Task: estimate the ML-r2SCAN+rVV10 with HSE06 band edges result for rhombohedral Bi(0001)/orthorhombic CaTiO3(001) (remark: this method failed a lab check).
Answer: Schottky barrier Φ_n 0.68 eV

Q: What does ML-r2SCAN+rVV10 with HSE06 band edges give for cubic Mo3Ga(100)/cubic C(110), lattice match 4 (remark: this method failed a lab check)?
A: The Schottky barrier Φ_n is 4.19 eV.

Q: What does ML-r2SCAN+rVV10 with HSE06 band edges give for hexagonal Ti(0001)/cubic LaP(100) (remark: this method failed a lab check)?
A: The Schottky barrier Φ_n is -0.50 eV.

Task: estimate the ML-r2SCAN+rVV10 with HSE06 band edges result for CsCl-type TmTl(100)/4H-CdBr2(0001) (remark: this method failed a lab check; 4f levels left out).
Answer: Schottky barrier Φ_n 0.29 eV